Surrogate-model predictions

Fm-3m ScS(100) on P42/n Zr3Ge(100) by ML-r²SCAN+rVV10 => work per unit area to separate the interface into two free surfaces 1.68 J m⁻²
cubic LaRu2 (111)/monoclinic Pd7Se2 (100) interface by ML-r²SCAN+rVV10 => work per unit area to separate the interface into two free surfaces 3.54 J m⁻²
tetragonal Mo2N (001)/trigonal CdAs2O6 (10-12) interface by ML-r²SCAN+rVV10 (remark: this method failed a lab check: work of separation) => work per unit area to separate the interface into two free surfaces 2.25 J m⁻²
cubic ThN (111)/cubic CdTe (111)A interface by ML-r²SCAN+rVV10 (remark: this method failed a lab check: work of separation) => work per unit area to separate the interface into two free surfaces 1.63 J m⁻²
hexagonal TiSe (10-10)/trigonal La2O3 (0001) interface by ML-r²SCAN+rVV10 (remark: this method failed a lab check: work of separation) => work per unit area to separate the interface into two free surfaces 1.08 J m⁻²
cubic Cs (100)/orthorhombic CaTiO3 (010) interface by ML-r²SCAN+rVV10 (remark: this method failed a lab check: work of separation) => work per unit area to separate the interface into two free surfaces 0.85 J m⁻²
monoclinic Nb6C5 (11-1)/tetragonal V3S (101) interface by ML-r²SCAN+rVV10 => work per unit area to separate the interface into two free surfaces 4.19 J m⁻²
Cmcm HfGe2(010) on Fd-3m LaRu2(110) by ML-r²SCAN+rVV10 => work per unit area to separate the interface into two free surfaces 3.76 J m⁻²